# Predictions of a model fitted to DFT for possibly hypothetical materials

RaCsF₃ (R3̄m, No. 166), (011̄2) face, from the bulk band edges
functional: ML-r2SCAN+U
electron affinity: 0.27 eV

Sr2BiSbO6 (C2/m), (31-1) surface, from the bulk band edges
functional: ML-r2SCAN meta-GGA
electron affinity: 2.76 eV